## amorphous zinc tellurium oxide (Zn₀.₅₄Te₀.₄₆O₁.₄₆)
ML-r2SCAN+rVV10 results
remark: a learned potential made the glass
density ρ: 5.54 g/cm³

## Zr-Si-P glass (10 at.% Si and 6 at.% P, balance Zr)
ML-r2SCAN results
remark: a learned potential made the glass
density ρ: 6.26 g/cm³

## amorphous Se-Sb-Ag (35 at.% Sb and 25 at.% Ag, balance Se)
ML-r2SCAN+rVV10 results
remark: a learned potential made the glass
density ρ: 6.38 g/cm³

## amorphous tungsten magnesium phosphorus oxide (W₀.₄₉Mg₀.₄₂P₀.₀₉O₂.₁₁₅)
ML-r2SCAN+rVV10 results
remark: a learned potential made the glass
density ρ: 5.07 g/cm³

## Fe-P-Hf glass (25 at.% P and 4 at.% Hf, balance Fe)
ML-r2SCAN results
remark: a learned potential made the glass
density ρ: 7.46 g/cm³

## amorphous Si46Ta34Hf20 oxide
ML-r2SCAN+rVV10 results
remark: a learned potential made the glass
density ρ: 5.29 g/cm³

## amorphous HfPbSrON (25.2 at.% Hf, 13.7 at.% Pb, 3.8 at.% Sr, 36.1 at.% O and 21.2 at.% N)
ML-r2SCAN+rVV10 results
remark: a learned potential made the glass
density ρ: 8.73 g/cm³

## amorphous Zr88Nb12 oxynitride with 47% N
ML-r2SCAN+rVV10 results
remark: a learned potential made the glass
density ρ: 5.59 g/cm³

## amorphous In-Te-As-Se (27 at.% Te, 23 at.% As and 22 at.% Se, balance In)
ML-r2SCAN+rVV10 results
remark: a learned potential made the glass
density ρ: 5.49 g/cm³

## amorphous yttrium boron silicon oxide (Y₀.₄₃B₀.₃₅Si₀.₂₂O₁.₆₁)
ML-r2SCAN+rVV10 results
remark: a learned potential made the glass
density ρ: 3.75 g/cm³

## amorphous magnesium silicon oxide (Mg₀.₅₃Si₀.₄₇O₁.₄₇)
ML-r2SCAN+rVV10 results
remark: a learned potential made the glass
density ρ: 2.78 g/cm³

## amorphous B52Si43Li5 oxide
ML-r2SCAN+rVV10 results
remark: a learned potential made the glass
density ρ: 2.05 g/cm³